Estimated by a model fitted to DFT

| Formula | Space group | Case | Method | Remark | Result |
|---|---|---|---|---|---|
| alpha-Al2O3 | R-3c | Mn_{i}–Mn_{i} pair | ML-estimated HSE06 | shallow levels aren't counted | trap level Et − Ev (2+/3+) 2.68 eV |
| monoclinic HfO2 | P21/c | Sn on Hf's site next to interstitial H | ML-predicted HSE06 | shallow levels aren't counted | trap level Et − Ev (−/+) 3.9 eV |
| β-Ga2O3 | - | O_{i}–N_{O} pair | surrogate HSE06 | shallow levels aren't counted | trap level Et − Ev (0/+) 2.22 eV |
| m-ZrO2 | - | Se_{O}–La_{Zr} pair | ML-estimated HSE06 | shallow levels aren't counted | trap level Et − Ev (+/3+) 1.1 eV |
| GaN | - | V_{Ga}–Y_{Ga} pair | surrogate HSE06 | shallow levels aren't counted | trap level Et − Ev (2−/−) 1.8 eV |
| zinc-blende ZnS | F-43m | Mg on Zn's site next to Sn on Zn's site | ML-predicted HSE06 | shallow levels aren't counted | trap level Et − Ev (0/2+) 1.93 eV |
| 2H-WSe2 | - | Fe_{i}–Ga_{Se} pair | ML-HSE06 | shallow levels aren't counted | trap level Et − Ev (−/0) 1.28 eV |
| BN | F-43m | Co_{i}–V_{N} pair | ML-estimated HSE06 | shallow levels aren't counted | trap level Et − Ev (−/0) 5.07 eV |
| anatase TiO2 | I41/amd | Al on Ti's site next to Br on O's site | surrogate HSE06 | shallow levels aren't counted | trap level Et − Ev (2+/4+) 0.74 eV |
| beta-Si3N4 | - | Ta_{Si}–Ge_{Si} pair | ML-estimated HSE06 | shallow levels aren't counted | trap level Et − Ev (3−/2−) 5.54 eV |
| cubic diamond (C) | - | Co_{i}–Be_{C} pair | estimated HSE06 | shallow levels aren't counted | trap level Et − Ev (−/0) 1.6 eV |
| alpha-quartz SiO2 | - | V_{Si}–K_{Si} pair | surrogate HSE06 | shallow levels aren't counted | trap level Et − Ev (3−/2−) 4.06 eV |
| Si | - | K_{i}–C_{i} pair | ML-predicted HSE06 | shallow levels aren't counted | trap level Et − Ev (0/+) 0.65 eV |
| AlN | - | C_{i}–Zr_{Al} pair | surrogate HSE06 | shallow levels aren't counted | trap level Et − Ev (2+/3+) 0.88 eV |
| α-quartz GeO2 | P3_121 | S_{O}–N_{O} pair | ML-predicted HSE06 | shallow levels aren't counted | trap level Et − Ev (0/+) 3.05 eV |
| MgO | Fm-3m | C on Mg's site next to Li on Mg's site | estimated HSE06 | shallow levels aren't counted | trap level Et − Ev (2−/−) 5.92 eV |
| 4H-SiC | - | Zr_{C}–H_{C} pair | ML-HSE06 | shallow levels aren't counted | trap level Et − Ev (2+/3+) 0.11 eV |
| ceria (CeO2) | Fm-3m | Na_{i}–Ga_{O} pair | estimated HSE06 | shallow levels aren't counted | trap level Et − Ev (4+/6+) 1.6 eV |
| InP | - | V_{In}–Zr_{In} pair | ML-HSE06 | shallow levels aren't counted | trap level Et − Ev (−/0) 0.39 eV |
| zinc blende Si0.5Ge0.5 | - | Sn_{Ge}–K_{Ge} pair, long-range-ordered alloy | ML-HSE06 | shallow levels aren't counted | trap level Et − Ev (−/0) 0.49 eV |
| cubic Sc2O3 | Ia-3 | Cl_{i}–Ca_{Sc} pair | surrogate HSE06 | shallow levels aren't counted | trap level Et − Ev (+/2+) 0.37 eV |
| zinc-blende GaAs | F-43m | Se on As's site next to interstitial vanadium (V, which isn't a vacancy) | estimated HSE06 | shallow levels aren't counted | trap level Et − Ev (+/2+) 0.78 eV |
| ordered Hf0.5Zr0.5O2 | Pc | Zn_{Hf}–C_{O} pair, long-range-ordered alloy | estimated HSE06 | shallow levels aren't counted | trap level Et − Ev (4−/0) 3.71 eV |
| bixbyite In2O3 | Ia-3 | F_{i}–Ba_{In} pair | surrogate HSE06 | shallow levels aren't counted | trap level Et − Ev (2−/−) 1.42 eV |
| InGaZnO4 | P2/m | Be on In's site next to Zr on Ga's site, an ordered alloy | ML-predicted HSE06 | shallow levels aren't counted | trap level Et − Ev (+/2+) 0.11 eV |
| rutile SnO2 | P4_2/mnm | Zr_{Sn}–Sr_{Sn} pair | ML-HSE06 | shallow levels aren't counted | trap level Et − Ev (+/2+) 0.1 eV |
| sinoite (Si2N2O) | - | Cu_{i}–Mo_{Si} pair | ML-predicted HSE06 | shallow levels aren't counted | trap level Et − Ev (+/2+) 1.42 eV |